Estimated by a model fitted to DFT

formula & space group & system & functional & result \\
\hline
wurtzite GaN & P63mc & Nb on Ga's site next to O on N's site & surrogate DFT-HSE06 & binding energy (positive if they attract) (Nb_Ga(0) + O_N(+1) → Nb_Ga–O_N(+1)) 0.29 eV \\
c-In₂O₃ & - & Hᵢ–Naᵢ center & ML-predicted DFT-HSE06 & binding energy (positive if they attract) (H_i(+1) + Na_i(+1) → H_i–Na_i(+2)) -0.21 eV \\
monoclinic ZrO₂ & - & Na interstitial defect neighboring a vanadium interstitial defect & estimated DFT-HSE06 & binding energy (positive if they attract) (Na_i(+1) + vanadium_i(+2) → Na_i–vanadium_i(+3)) -0.23 eV \\
theta-Al₂O₃ & - & Hf_Al–Niᵢ center & surrogate DFT-HSE06 & binding energy (positive if they attract) (Fermi level at mid-gap) -0.04 eV \\